Neural-network predictions.

ML-r2SCAN+U predicts that the (111) surface of Cu2MnO4 (Fdd2) has a surface energy σ of 1.02 J m-2.